Formula	Space group	Method	Hole polaron binding energy [meV]
NaZn2AlS4	I-42m	ML-r²SCAN	75
Li3PSe4	Pmn2_1	ML-r²SCAN	61
In7Ga6SbAs12	Pmn2_1	ML-r²SCAN+rVV10 and r²SCAN	5.3
BaGa3CuBi4Se12	Pc	ML-r²SCAN	41
Na2Li3Hf4Te6H15O30	Pc	ML-r²SCAN	374
RbCr2RhO8	C2/m	ML-r²SCAN+rVV10 and r²SCAN	109
GaSbO4	Pnc2	ML-r²SCAN	303
LaIn3O6	P2/m	ML-r²SCAN	268
BaSi6N8	Imm2	ML-r²SCAN	201
CaBeP6	P21/c	ML-r²SCAN	14.0
Ga3Sb4Au3Se11S	Pma2	ML-r²SCAN	20.3
Sr2DyCu2GaO7	Ima2	ML-r²SCAN	123
Ba2ScInTe5	Cmc21	ML-r²SCAN+rVV10 and r²SCAN	25.3
Hf2N2S	P63/mmc	ML-r²SCAN	54
PtGeTeS2	C2/m	ML-r²SCAN+rVV10 and r²SCAN	9.4
Ba4P2O	I4/mmm	ML-r²SCAN	59